Machine-learning estimates, not calculations

We ran ML-estimated r2SCAN+rVV10 on TiIr3 (110) with a Co2MnAl (110) overlayer and found that its ideal work of separation is 5.13 J/m^2.
When FeGa3 (101) with a HfS3 (001) overlayer is calculated with ML-estimated r2SCAN+rVV10, the ideal work of separation is 1.18 J/m^2.
We ran ML-estimated r2SCAN+rVV10 on P42/mnm GeO2(100) on Ima2 Ba2In2O5(100) and found that its ideal work of separation is 1.63 J/m^2.
We ran ML-estimated r2SCAN+rVV10 on CaMg2N2 (0001) with an InSe (0001) [P63/mmc] overlayer and found that its ideal work of separation is 0.41 J/m^2.
When BAs (100) with a RbCl (100) overlayer is calculated with ML-estimated r2SCAN+rVV10, the ideal work of separation is 0.37 J/m^2.
We ran ML-estimated r2SCAN+rVV10 on Ga (010) on a NiGe (210) substrate (remark: this method has passed no lab check, and failed one on pairs that react) and found that its ideal work of separation is 1.89 J/m^2.
When NbP (001) with a SrPd5 (10-10) overlayer is calculated with ML-estimated r2SCAN+rVV10, the ideal work of separation is 4.52 J/m^2.
We ran ML-estimated r2SCAN+rVV10 on InS (101) with an InSe (0001) [P63/mmc] overlayer and found that its ideal work of separation is 0.28 J/m^2.
When NiF2 (100) with a CaP (10-10) overlayer is calculated with ML-estimated r2SCAN+rVV10, the ideal work of separation is 1.53 J/m^2.
When YSF (0001) with a Bi4O7 (010) overlayer is calculated with ML-estimated r2SCAN+rVV10, the ideal work of separation is 1.58 J/m^2.
When ThO2 (110) with a BaO (100) overlayer is calculated with ML-estimated r2SCAN+rVV10, the ideal work of separation is 1.37 J/m^2.
When Pb3O4 (100) with a cubic C (110) overlayer is calculated with ML-estimated r2SCAN+rVV10, the ideal work of separation is 2.32 J/m^2.